{"compound": "MoRhPd₄", "space_group": "P2/m", "system": "(100) slab", "method": "ML-r2SCAN meta-GGA", "work function φ [eV]": 4.89}
{"compound": "TaO(AsO₄)", "space_group": "P4/n", "system": "(001) slab, from the bulk band edges", "method": "ML-r2SCAN meta-GGA", "ionisation energy [eV]": 9.73}
{"compound": "AgInTe₂", "space_group": "Pna2₁", "system": "Ca_In center", "method": "ML-DD-RSH-CAM", "remark": "further charges may be stable", "E(0/-) - E_VBM [eV]": 0.04}
{"compound": "Lu₂ZrN₂", "space_group": "P-3m1", "system": "V_N⁰ center, N-rich", "method": "ML-r2SCAN meta-GGA", "formation energy E_f [eV]": 4.58}